Estimates from a network trained on simulations for known or invented materials (not simulated directly).

ML-r²SCAN+rVV10 run on triclinic InBeTi3Na10F25 (P1) finished: conduction-band effective mass = 47 m0
ML-r²SCAN+U run on Mg6TeWO12 (P21) finished: conduction-band effective mass = 2.13 m0
ML-r²SCAN, over all directions run on monoclinic In2Se5 (C2/m) finished: conduction-band effective mass = 0.243 m0
ML-r2SCAN run on monoclinic Sn12MgBa7O32 (Cm) finished: conduction-band effective mass = 0.37 m0
ML-r2SCAN run on hexagonal dysprosium hydroxide (Dy(OH)3) (P6_3/m) finished: conduction-band effective mass = 0.55 m0
ML-r2SCAN run on SrLa4Si2Se3O9 (I41/amd) finished: conduction-band effective mass = 1.84 m0
ML-r²SCAN+U run on monoclinic Pb5GdO8 (P2_1/c) finished: conduction-band effective mass = 1.14 m0
ML-r²SCAN+U run on rhombohedral KF6UO6 (R-3m) finished: conduction-band effective mass = 28 m0
ML-r²SCAN+U run on TiPO4 (C2221) finished: conduction-band effective mass = 6.1 m0
ML-r²SCAN+U run on CaMn3O5 (P21/m) finished: conduction-band effective mass = 1.76 m0
ML-r2SCAN run on monoclinic Li16FeTi6NbSi8O41 (Pm) finished: conduction-band effective mass = 18.6 m0
ML-r2SCAN run on monoclinic ScO4I (Pc) finished: conduction-band effective mass = 1.67 m0
ML-HSE06 with spin-orbit coupling where it matters, over all directions run on orthorhombic MgBa4Si2N6 (Fddd) finished: conduction-band effective mass = 0.72 m0
ML-r²SCAN+rVV10 run on monoclinic SnAuCsS3 (C2/m) finished: conduction-band effective mass = 0.56 m0
ML-r²SCAN+rVV10 run on H7C7N2O2 (Cm) finished: conduction-band effective mass = 5.6 m0
ML-r2SCAN run on monoclinic PbNa2S3 (C2/m) finished: conduction-band effective mass = 0.63 m0
ML-r2SCAN run on rhombohedral ReMoCs3O8 (R3m) finished: conduction-band effective mass = 20.4 m0
ML-r²SCAN+rVV10 run on triclinic C5H5PO4Se (P-1) finished: conduction-band effective mass = 4.1 m0
ML-HSE06 with spin-orbit coupling where it matters, over all directions run on orthorhombic Re2ZnN4 (Pnnm) finished: conduction-band effective mass = 0.67 m0
ML-r²SCAN+rVV10 run on monoclinic RuHgInRbI9 (C2) finished: conduction-band effective mass = 5.2 m0
ML-r²SCAN+rVV10 run on triclinic ordered K0.5Rb0.5BaPS4 (P1) finished: conduction-band effective mass = 1.02 m0
ML-r²SCAN+rVV10 run on MFM-300(V(IV)) (C16H6O10V2) finished: conduction-band effective mass = 4.8 m0
ML-r²SCAN+U run on monoclinic Ti5Ca3O12 (C2/c) finished: conduction-band effective mass = 6.5 m0
ML-r2SCAN run on orthorhombic SnLiAsSO3 (Pca2_1) finished: conduction-band effective mass = 0.92 m0
ML-r2SCAN run on orthorhombic WTiO5 (Fdd2) finished: conduction-band effective mass = 1.14 m0
ML-r²SCAN+rVV10 run on orthorhombic BiMg3As2P (Pnma) finished: conduction-band effective mass = 0.30 m0
ML-r2SCAN run on monoclinic Al2Rb2P2O (C2/m) finished: conduction-band effective mass = 0.42 m0
ML-r2SCAN run on monoclinic SrZnAsO4F (C2/c) finished: conduction-band effective mass = 0.43 m0
ML-r²SCAN+rVV10 run on C18H48Si4Sn (R3) finished: conduction-band effective mass = 0.93 m0
ML-r2SCAN run on Rb3PbMg2F9 (P-3m1) finished: conduction-band effective mass = 1.36 m0
ML-r2SCAN run on orthorhombic Mg5Al3O9F (Pnma) finished: conduction-band effective mass = 0.43 m0
ML-r²SCAN+rVV10 run on ZrS2IF (P1) finished: conduction-band effective mass = 2.35 m0